crystal & space group & theory & shear modulus [GPa] \\
\hline
Ga$_3$Al$_2$Mg$_5$Y$_5$O$_{20}$ & P3m1, no. 156 & ML-r2SCAN+U & 82 \\
Rb$_2$Ge$_3$S$_4$ & P-42m, no. 111 & ML-r2SCAN+rVV10 & 12 \\